Compound	Symmetry	Case	Method	Remark	Result
Ba4Si3O10	I4/mmm	-	ML-r2SCAN	-	electronic permittivity by r2SCAN 3.70
In10MgO16	R3m	neutral magnesium monovacancy, magnesium-rich environment	ML-r2SCAN	-	formation energy 9.81 eV
CuAlO2 (11-20) [R-3m]/HfO2 (100) [P42/nmc] junction	-	-	ML-r2SCAN+rVV10	this method failed a lab check	work of separation 1.77 J/m²
W2Tl2O7	P-1	-	ML-r2SCAN	-	electronic permittivity 4.46
Ti18In4Ga2N15	P63/mmc	(10-11) surface	ML-r2SCAN	-	work function 3.65 eV
Ir2Mg2Sr	I4/mmm	-	ML-r2SCAN	-	phonon-limited resistivity at 300 K 25.8 μΩ cm
SnInPtIrHf2Li2(103)	I212121	-	ML-r2SCAN	-	surface energy 1.69 J/m2
Bi2SrB2O7	R32	-	ML-r2SCAN	-	electronic permittivity by r2SCAN 4.12